ML-r²SCAN+rVV10 gives a (101)-oriented surface of Ca2AlGeAs (space group P21/m, No. 11) a valence band maximum below the vacuum level of 3.4 eV.

ML-r²SCAN+rVV10 gives the (210) surface of YGaTe3 (space group Pnma) a valence band maximum below the vacuum level of 5.4 eV.

ML-DFT-r2SCAN predicts that a (20-1)-oriented surface of ScInS2 (space group C2/c, No. 15) has a valence band maximum below the vacuum level of 4.8 eV.

ML-DFT-r2SCAN gives a (001)-oriented surface of TmOCl (space group P4/nmm, No. 129) (remark: 4f levels left out) a valence band maximum below the vacuum level of 7.9 eV.